# Values estimated by a neural network (not calculations)

Calculations on Ca6PbO8 (#225) with ML-r2SCAN, quasi-harmonic to first order yield a r²SCAN orientation-averaged coefficient of linear thermal expansion at 300 K of 11.2 ppm/K.
Calculations on SrMgTe2 (#2) with ML-r2SCAN+rVV10 (remark: without LO-TO splitting) yield a highest phonon wavenumber at q = 0 (without LO–TO splitting) of 254 1/cm.